These calculated values have been blurred a little, so none is exact

Within approximate HSE06 hybrid DFT, the fluorine-germanium pair (F(i)–Ge(Si)) in 4H-silicon carbide is found to have an E_b (Ge(Si) (q = 0) + F(i) (q = +1) -> (Ge(Si)-F(i)) (q = +1), energy released on pairing) of -0.18 eV. Ba on Hf's site next to Si on Hf's site in monoclinic HfO2 in P21/c was studied in approximate HSE06 hybrid DFT (remark: the host may rearrange around Ba_Hf–Si_Hf(0); the host may rearrange around Ba_Hf(0)), where its E_b (Ba(Hf) (q = 0) + Si(Hf) (q = 0) -> (Ba(Hf)-Si(Hf)) (q = 0), energy released on pairing) equals 2.27 eV.